A fitted model's guesses for possibly hypothetical materials

Calculations on C6CoCu2Gd3 [R-3m] with ML-r²SCAN yield a volume dependence of the magnetic moment, ∂ln m/∂ln V of 0.11.
Calculations on BiCo2Ho5 [I4/mcm] with ML-r²SCAN (remark: 4f moments left out) yield a volume dependence of the magnetic moment, ∂ln m/∂ln V of 2.05.
With ML-r²SCAN, we obtain for Ca2Cu6As3P [Amm2] a volume dependence of the magnetic moment, ∂ln m/∂ln V of 0.83.
With ML-r²SCAN, we obtain for Cu3Sc [I4/mmm] a volume dependence of the magnetic moment, ∂ln m/∂ln V of 0.42.
With ML-r²SCAN, we obtain for Ir6NbNi [P4/mmm] a volume dependence of the magnetic moment, ∂ln m/∂ln V of 2.62.
With ML-r2SCAN+U, we obtain for F6Li2NaNi [I4/mmm] a volume dependence of the magnetic moment, ∂ln m/∂ln V of 0.23.
With ML-r2SCAN+U, we obtain for Fe2MgO6Ta [P1] a volume dependence of the magnetic moment, ∂ln m/∂ln V of 0.12.
Calculations on Cu14IrMg16Si7 [P-3] with ML-r²SCAN yield a volume dependence of the magnetic moment, ∂ln m/∂ln V of 1.15.
With ML-r²SCAN, we obtain for HfMn2TiZn [P-3m1] a volume dependence of the magnetic moment, ∂ln m/∂ln V of 1.30.
With ML-r²SCAN, we obtain for B3Co2Sc [Pnma] a volume dependence of the magnetic moment, ∂ln m/∂ln V of 5.18.
Calculations on Ho5Mo4Sc [P4/mmm] with ML-r²SCAN (remark: 4f moments left out) yield a volume dependence of the magnetic moment, ∂ln m/∂ln V of 2.83.
With ML-r²SCAN, we obtain for Co2RhV3 [P4/mmm] a volume dependence of the magnetic moment, ∂ln m/∂ln V of 2.14.
Calculations on GaMn6P4 [P-6m2] with ML-r²SCAN yield a volume dependence of the magnetic moment, ∂ln m/∂ln V of 1.48.
With ML-r²SCAN, we obtain for CaScTa2V2 [F-43m] a volume dependence of the magnetic moment, ∂ln m/∂ln V of 2.66.
With ML-r2SCAN+U, we obtain for Ge15CrO24 [P1] a volume dependence of the magnetic moment, ∂ln m/∂ln V of 0.02.
Calculations on B7Ba3Co2 [I4/mmm] with ML-r2SCAN+U yield a volume dependence of the magnetic moment, ∂ln m/∂ln V of 3.08.
With ML-r²SCAN, we obtain for GdGe2W2 [I4/mmm] a volume dependence of the magnetic moment, ∂ln m/∂ln V of 0.13.
Calculations on CrS6Ta3 [P6_322] with ML-r²SCAN yield a volume dependence of the magnetic moment, ∂ln m/∂ln V of 0.71.
Calculations on Ga2RuZr [P2_1/m] with ML-r²SCAN yield a volume dependence of the magnetic moment, ∂ln m/∂ln V of 3.79.
With ML-r²SCAN, we obtain for Co9MnSb2 [C2/m] a volume dependence of the magnetic moment, ∂ln m/∂ln V of 0.67.
With ML-r²SCAN, we obtain for Ba4Fe2Pd7Rh5 [P4/mmm] a volume dependence of the magnetic moment, ∂ln m/∂ln V of 0.33.
With ML-r²SCAN, we obtain for Ba7Ir5 [P2] a volume dependence of the magnetic moment, ∂ln m/∂ln V of 1.62.
Calculations on CMg4NiO12Sb2 [P-1] with ML-r2SCAN+U yield a volume dependence of the magnetic moment, ∂ln m/∂ln V of 0.00.